Task: estimate the ML-r2SCAN+rVV10 with HSE06 band edges result for the trigonal MgCl$_2$ (0001)/rhombohedral KHoS$_2$ (0001) heterojunction (remark: 4f levels left out).
Answer: band offset VBM(MgCl$_2$) − VBM(KHoS$_2$) -6.31 eV

Task: estimate the ML-r2SCAN+rVV10 with HSE06 band edges result for the skutterudite IrAs$_3$ (100)/orthorhombic Ba$_2$PdF$_6$ (111) heterojunction.
Answer: band offset VBM(IrAs$_3$) − VBM(Ba$_2$PdF$_6$) 2.62 eV

Q: What does ML-r2SCAN+rVV10 with HSE06 band edges give for the monoclinic CuNbO$_3$ (110)/orthorhombic RuSb$_2$ (010) heterojunction?
A: The band offset VBM(CuNbO$_3$) − VBM(RuSb$_2$) is -1.01 eV.

Task: estimate the ML-r2SCAN+rVV10 with HSE06 band edges result for P-3m1 CaMg2As2(10-11) on Fd-3m La2Zr2O7(110).
Answer: band offset VBM(CaMg$_2$As$_2$) − VBM(La$_2$Zr$_2$O$_7$) 3.58 eV

Q: What does ML-r2SCAN+rVV10 with HSE06 band edges give for the tetragonal Ba$_2$ZnN$_2$ (001)/hexagonal CuAlO$_2$ (10$\bar{1}$0) heterojunction?
A: The band offset VBM(Ba$_2$ZnN$_2$) − VBM(CuAlO$_2$) is 2.55 eV.

Q: What does ML-r2SCAN+rVV10 with HSE06 band edges give for the orthorhombic LaScO$_3$ (100)/cubic Ge (100) heterojunction?
A: The band offset VBM(LaScO$_3$) − VBM(Ge) is -3.78 eV.

Task: estimate the ML-r2SCAN+rVV10 with HSE06 band edges result for the cubic GaP (110)/ilmenite-type CaSnO$_3$ (0001) heterojunction.
Answer: band offset VBM(GaP) − VBM(CaSnO$_3$) 0.33 eV

Q: What does ML-r2SCAN+rVV10 with HSE06 band edges give for the orthorhombic Sr$_3$GeO (100)/tetragonal ZnSnAs$_2$ (110) heterojunction?
A: The band offset VBM(Sr$_3$GeO) − VBM(ZnSnAs$_2$) is 0.40 eV.

Q: What does ML-r2SCAN+rVV10 with HSE06 band edges give for I4/mcm RbN3(100) on Fm-3m PbS(111)?
A: The band offset VBM(RbN$_3$) − VBM(PbS) is -2.20 eV.

Q: What does ML-r2SCAN+rVV10 with HSE06 band edges give for the trigonal ZrS$_2$ (0001)/rhombohedral Ga$_2$O$_3$ (0001) heterojunction?
A: The band offset VBM(ZrS$_2$) − VBM(Ga$_2$O$_3$) is 0.20 eV.

Task: estimate the ML-r2SCAN+rVV10 with HSE06 band edges result for the tetragonal Sr$_3$SiO$_5$ (110)/cubic RbCl (100) heterojunction.
Answer: band offset VBM(Sr$_3$SiO$_5$) − VBM(RbCl) 2.54 eV

Q: What does ML-r2SCAN+rVV10 with HSE06 band edges give for I4/mmm Na2HgO2(110) on R3m InGaZnO4(11-20)?
A: The band offset VBM(Na$_2$HgO$_2$) − VBM(InGaZnO$_4$) is -0.05 eV.